Estimates, from a fitted model

For each compound: ML-estimated band gap [eV]; ML-estimated formation enthalpy [eV atom⁻¹]; ML-estimated static dielectric constant; ML-estimated volume per atom [Å³]
Cs<sub>3</sub>ErMo<sub>3</sub>O<sub>12</sub> (Pnma) is 3.80 -2.44 8 19.92
EuCa<sub>2</sub>Bi<sub>2</sub> is 0.59 -1.08 17 34.9
SnH<sub>5</sub>CI<sub>2.45</sub>Br<sub>0.55</sub>Sb<sub>2</sub> (Amm2) is 1.49 -0.14 10 23.7
Te3Bi is 0.16 -0.12 66 33.3
Zr(TeO<sub>4</sub>)<sub>2</sub> is 3.45 -1.79 18 12.31
Al<sub>1.8</sub>Ga<sub>0.2</sub>Se<sub>3</sub> (Cc) is 2.99 -1.13 9 24.5
CuAl<sub>5</sub>Te<sub>8</sub> is 1.80 -0.57 10 30.0
Ag<sub>0.92</sub>Cu<sub>0.08</sub>AsS<sub>2</sub> is 1.93 -0.18 18 21.2
K<sub>0.72</sub>Cs<sub>0.08</sub>Ba<sub>1.6</sub>Se<sub>2</sub> is 2.89 -2.02 11 35.5
C<sub>2</sub>H<sub>8</sub>N<sub>4</sub>O<sub>2</sub>PtS<sub>2</sub> is 2.91 -0.33 4.7 11.52
ScSnAsSe is 0.26 -1.00 27 23.6
Ca<sub>3</sub>La<sub>3</sub>In<sub>5</sub>O<sub>15</sub> (P6<sub>3</sub>mc) is 4.01 -2.78 21 13.78
TlGeCl<sub>3</sub> is 3.73 -1.01 15 29.6
GaBiTeS<sub>6</sub> is 1.49 -0.34 25 24.5
ZnCl1.95I0.05 is 6.02 -1.42 5.6 26.1
SbKS<sub>1.97</sub>Se<sub>0.03</sub> is 1.79 -0.80 17 28.5